Q: What does ML-r²SCAN+rVV10 give for amorphous W23Se77 (remark: a learned potential made the glass)?
A: The volumetric mass density is 5.80 g/cc.

Task: estimate the ML-r²SCAN+rVV10 result for glassy Sn0.4In0.38Zr0.22O1.81 (remark: a learned potential made the glass).
Answer: volumetric mass density 6.41 g/cc

Task: estimate the ML-r²SCAN+rVV10 result for glassy Ga0.48In0.39Sr0.13O1.435 (remark: a learned potential made the glass).
Answer: volumetric mass density 5.78 g/cc

Task: estimate the ML-r2SCAN result for melt-quenched amorphous B8Fe55Si19Ta18 (remark: a learned potential made the glass).
Answer: volumetric mass density 9.30 g/cc